Machine-learning estimates, not calculations

Compound & Symmetry & System & Theory & Result \\
\hline
θ-Al2O3 & C2/m & strontium on the aluminum site next to a manganese atom at an interstitial site & ML-HSE06 & binding energy (positive if they attract) (between neutral defects) 4.03 eV \\
tungstenite (WS2) & P63/mmc & interstitial K atom as a nearest neighbour of Sb at a site normally held by W & ML-predicted HSE06 & binding energy evaluated at mid-gap 0.49 eV \\